Estimates for ideal, clean interfaces

Compound  Functional  Remark  Result
cubic mercury polonide (100)/cubic Pd13Te3(100) interface  surrogate r2SCAN+rVV10  -  work of interfacial separation 2.1 J/m²
rhombohedral KDyS2(10-11)/orthorhombic YCuS2(101) interface  surrogate r2SCAN+rVV10  -  work of interfacial separation 0.8 J/m²
P4/mmm CoPt(100) on Cmc21 Bi2SiO5(100)  surrogate r2SCAN+rVV10  this method failed a lab check: work of separation  work of interfacial separation 2.1 J/m²
cubic ScPt(110)/hexagonal tungsten diselenide (0001) interface  surrogate r2SCAN+rVV10  this method failed a lab check: work of separation  work of interfacial separation 0.8 J/m²
trigonal SrMg2As2(10-11)/rhombohedral KNdTe2(10-11) interface  surrogate r2SCAN+rVV10  -  work of interfacial separation 0.5 J/m²
P42/mnm GeO2(101) on Fm-3m PbSe(111)  surrogate r2SCAN+rVV10  -  work of interfacial separation 0.5 J/m²
cubic gold(111)/hexagonal beryllium(0001) interface  surrogate r2SCAN+rVV10  -  work of interfacial separation 2.8 J/m²
Pnma Ni3B(010) on P63/mmc Co(0001)  surrogate r2SCAN+rVV10  -  work of interfacial separation 4.8 J/m²
aluminum(111)/Zr-terminated calcium zirconate (010) interface  surrogate r2SCAN+rVV10  this method failed a lab check: a work of adhesion's change between two substrates  work of separation (WoS) 1.3 J/m²
hexagonal Y5Ge3(0001)/cubic nickel monoaluminide (110) interface  surrogate r2SCAN+rVV10  -  work of interfacial separation 2.4 J/m²
platinum(001)/ceria(110) interface  surrogate r2SCAN+rVV10  this method failed a lab check: a work of adhesion's change between two substrates  work of separation (WoS) 1.7 J/m²
Pt3Sn(111)/SnO2-terminated barium stannate (001) interface  surrogate r2SCAN+rVV10  this method failed a lab check: a work of adhesion's change between two substrates  work of separation (WoS) 1.6 J/m²